None of the values below was calculated or measured; each is a machine-learned estimate of what the named method would yield. Some random noise has been added.

For diamond-cubic Ge (Fd-3m) containing the Na interstitial attached to a vacant site bordered by one Te in substitutional positions, the interstitial trapping energy (energy before capture minus energy after, neutral charge states throughout) at the ML-HSE06 level of theory is 1.7 eV.
Evaluating the pairing energy (neutral defects, positive = bound) for an Al<sub>i</sub>-Ta<sub>i</sub> pair in α-Ge with ML-HSE06 gives about 1.9 eV.
In the case of the dopant-decorated vacancy BeN3V in diamond cubic elemental silicon, the total binding energy (fully separated minus clustered, neutral charge states throughout) from ML-HSE06 is 8.9 eV.
When interstitial Al next to interstitial B in diamond cubic Si (Fd-3m) is treated with ML-HSE06, the binding energy E_b for neutral defects (positive if bound) is 1.6 eV.
As for interstitial Cl next to interstitial Na in diamond-cubic Ge (Fd-3m), the binding energy (positive if they attract) (between neutral defects) with ML-HSE06 comes out at 1.1 eV.
